# Machine-learning estimates (not first-principles results)

Compound  Space group  System  Theory  Result
In4Te5  I4  -  ML-r2SCAN+rVV10  predicted VBM–CBM gap 0.00 eV
monoclinic SnPtO4  C2/m, No. 12  -  ML-HSE06  electronic dielectric constant 4.83
trigonal Hg2Zr2Hf2C3  P-3m1, No. 164  (0001)-oriented surface  ML-r2SCAN  vacuum work function 4.18 eV
a-As0.44Sb0.35Se0.21  -  -  an ML model of a learned potential  dens. 5.31 g/cm³